{"compound": "tetragonal InSi2Bi", "space_group": "I4/mmm, no. 139", "method": "ML-r2SCAN+rVV10", "transverse speed of sound [km/s]": 1.9}
{"compound": "orthorhombic CsErMgTe3", "space_group": "Cmcm, no. 63", "method": "ML-r2SCAN+rVV10", "transverse speed of sound [km/s]": 1.6}
{"compound": "orthorhombic AgFeF3", "space_group": "Cmcm, no. 63", "method": "ML-r2SCAN+U", "transverse speed of sound [km/s]": 1.9}
{"compound": "Mg2Ta6MnTeO8", "space_group": "R3", "method": "ML-r2SCAN+U", "transverse speed of sound [km/s]": 2.9}
{"compound": "CaAg2TcF8", "space_group": "Pmmm", "method": "ML-r2SCAN", "transverse speed of sound [km/s]": 1.9}
{"compound": "rhombohedral Sc4Ag2SbGa", "space_group": "R-3m, no. 166", "method": "ML-r2SCAN", "transverse speed of sound [km/s]": 2.4}
{"compound": "Eu3ScIn2O9", "space_group": "P-3m1", "method": "ML-r2SCAN", "transverse speed of sound [km/s]": 3.2}
{"compound": "tetragonal NbMo2Pt", "space_group": "P4/mmm, no. 123", "method": "ML-r2SCAN", "transverse speed of sound [km/s]": 3.0}
{"compound": "hexagonal MnSb15", "space_group": "P-6m2, no. 187", "method": "ML-r2SCAN", "transverse speed of sound [km/s]": 1.8}
{"compound": "hexagonal Ti3In3Co2Pd12Pt4", "space_group": "P6_3/mmc, no. 194", "method": "ML-r2SCAN", "transverse speed of sound [km/s]": 2.4}
{"compound": "orthorhombic Ca2NiRh2Ga3", "space_group": "Amm2, no. 38", "method": "ML-r2SCAN", "transverse speed of sound [km/s]": 2.4}
{"compound": "monoclinic Y2AlBiPS8", "space_group": "Cm, no. 8", "method": "ML-r2SCAN+rVV10", "transverse speed of sound [km/s]": 2.2}
{"compound": "monoclinic CoNiP6", "space_group": "C2/m, no. 12", "method": "ML-r2SCAN", "transverse speed of sound [km/s]": 4.7}
{"compound": "orthorhombic ordered Hg0.5Mg0.5Te", "space_group": "Pna2_1, no. 33", "method": "ML-r2SCAN+rVV10", "transverse speed of sound [km/s]": 1.5}
{"compound": "orthorhombic Y4NiCu3", "space_group": "Pmm2, no. 25", "method": "ML-r2SCAN", "transverse speed of sound [km/s]": 1.8}
{"compound": "orthorhombic CeTa2Cr2BrO9", "space_group": "Imm2, no. 44", "method": "ML-r2SCAN+U", "transverse speed of sound [km/s]": 3.3}
{"compound": "orthorhombic Mn3Ni2P3", "space_group": "Cmcm, no. 63", "method": "ML-r2SCAN", "transverse speed of sound [km/s]": 3.4}
{"compound": "orthorhombic YRhB", "space_group": "Pnma, no. 62", "method": "ML-r2SCAN", "transverse speed of sound [km/s]": 2.5}
{"compound": "Ba2PtNi", "space_group": "R3m", "method": "ML-r2SCAN+rVV10", "transverse speed of sound [km/s]": 1.06}
{"compound": "rhombohedral Al6Zn4Fe5Ni45", "space_group": "R3m, no. 160", "method": "ML-r2SCAN", "transverse speed of sound [km/s]": 3.3}
{"compound": "tetragonal Ca2IrIn8", "space_group": "P4/mmm, no. 123", "method": "ML-r2SCAN", "transverse speed of sound [km/s]": 2.1}
{"compound": "orthorhombic ScZn2Cr2GaCu4Au2", "space_group": "Amm2, no. 38", "method": "ML-r2SCAN", "transverse speed of sound [km/s]": 2.2}
{"compound": "Rh2GaAl", "space_group": "P4/mmm", "method": "ML-r2SCAN", "transverse speed of sound [km/s]": 3.2}
{"compound": "Cs3PdF5", "space_group": "P4/mbm", "method": "ML-r2SCAN", "transverse speed of sound [km/s]": 1.4}